At the ML-DD-RSH-CAM level, S on the F site (S_{F}) in orthorhombic aluminum hafnium fluoride (AlHfF7) (Pnma, No. 62) (remark: further charges may be stable) shows a charge-state transition level (0/−1) referenced to the VBM of 8.13 eV. According to ML-r²SCAN+rVV10 with HSE06 band edges, N on Se's site in ScPSe3S (P-1) (remark: further charges may be stable) has a charge-state transition level (0/−1) referenced to the VBM of 0.61 eV. At the ML-r²SCAN+rVV10 with HSE06 band edges level, W on the N site (W_{N}) in hexagonal Sr3Ba3Sb2N2 (P6_3/mmc, No. 194) (remark: further charges may be stable) shows a charge-state transition level (0/−1) referenced to the VBM of 1.04 eV. According to ML-r²SCAN with HSE06 band edges, Li on the Sr site (Li_{Sr}) in trigonal SrGeTeO6 (P312, No. 149) (remark: further charges may be stable) has a charge-state transition level (0/−1) referenced to the VBM of 1.54 eV. According to ML-hybrid DFT (HSE06), Be on the Al site (Be_{Al}) in rhombohedral AlCdAsSe (R3m, No. 160) (remark: further charges may be stable) has a charge-state transition level (0/−1) referenced to the VBM of 0.12 eV. According to ML-hybrid DFT (HSE06), P vacancy in BiAl3P4 (P-43m) (remark: further charges may be stable) has a charge-state transition level (0/−1) referenced to the VBM of 0.91 eV. At the ML-DD-RSH-CAM level, Li on the Mg site (Li_{Mg}) in spinel MgY2Se4 (remark: further charges may be stable) shows a charge-state transition level (0/−1) referenced to the VBM of 0.30 eV. At the ML-r²SCAN with HSE06 band edges level, Nb on W's site in Zn2WO4 (C2/c) (remark: further charges may be stable) shows a charge-state transition level (0/−1) referenced to the VBM of 0.11 eV. According to ML-r²SCAN with HSE06 band edges, a vacant Y site (Va_{Y}) in monoclinic yttrium copper tantalum oxide (Y7Cu16TaO32) (C2, No. 5) (remark: further charges may be stable) has a charge-state transition level (0/−1) referenced to the VBM of 0.59 eV. At the ML-hybrid DFT (HSE06) level, Zn on the Ni site (Zn_{Ni}) in orthorhombic NiNa2SeS (Cmc2_1, No. 36) (remark: further charges may be stable) shows a charge-state transition level (0/−1) referenced to the VBM of 1.90 eV. At the ML-r²SCAN with HSE06 band edges level, a vacant Ca site (Va_{Ca}) in trigonal calcium copper zinc phosphide (Ca3Cu2Zn2P4) (P-3m1, No. 164) (remark: further charges may be stable) shows a charge-state transition level (0/−1) referenced to the VBM of 0.00 eV. At the ML-hybrid DFT (HSE06) level, N on the O site (N_{O}) in alpha-Li3BO3 (remark: further charges may be stable) shows a charge-state transition level (0/−1) referenced to the VBM of 3.17 eV.